Approximate values from a learned model for real and hypothetical materials

| Compound | Space group | System | Method | Remark | Result |
|---|---|---|---|---|---|
| Ga₂O₅Si | C2/c | - | ML-r²SCAN | - | bulk modulus 205 GPa |
| ZrO₂ with a CdAl overlayer | - | - | ML-r²SCAN | a learned potential made the glass | unrelaxed work of separation 1.51 J/m² |
| amorphous Ge26Ga4Te56Se14 | - | - | ML-HSE06 | a learned potential made the glass | predicted gap without tail states 1.38 eV |
| Pb (111)/CdF₂ (111) stack | - | - | ML-r2SCAN+rVV10 with HSE06 band edges | - | electron barrier 0.22 eV |
| InRhSm₂ | P4/mmm | - | ML-r²SCAN | - | formation energy -0.71 eV per atom |
| GaSb/InP₁₋ₓSbₓ (x = 0.4375) heterojunction, pseudomorphic on InSb(001) | - | - | ML-HSE06+SOC | this method failed a lab check | hole barrier from the first layer into the second 0.34 eV |
| Cs₂F₄I₂Sn | I4/mmm | - | ML-HSEsol | - | electronic permittivity 2.71 |
| Ce₂Pt₅Sn | Cmcm | - | ML-r²SCAN | - | plasma frequency 2.20 eV |
| Lu₃NO₅Ti(221) surface | Cmc2₁ | - | ML-r²SCAN | - | surface energy 1.22 J/m² |
| RbTh2Np2TePO13 | P-1 | - | ML-HSE06 | - | electronic permittivity 3.69 |
| AgIn2AsS2 | I-4m2 | (100) surface | ML-r2SCAN+rVV10 | - | ionization potential 5.43 eV |
| Al3Ga9Fe10Si2 | P4/mmm | (103) surface | ML-r²SCAN | - | surface energy 1.40 J/m² |
| bcc Ta | - | zinc dissolved at low concentration | ML-r²SCAN | - | heat of solution from its element 0.28 eV |
| InMnS₃Sc | Pnma | - | ML-r²SCAN | - | hole mass 1.62 m_e |
| film of TaN (101̄0) (P6̄m2) on CaCd₂P₂ (0001) | - | - | ML-r2SCAN+rVV10 with HSE06 band edges | this method failed a lab check | electron barrier 1.64 eV |
| Ba₁₂OS₃Se₂Te₆(110) surface | C2/c | from the bulk band edges | ML-HSE06 | - | ionization potential 4.96 eV |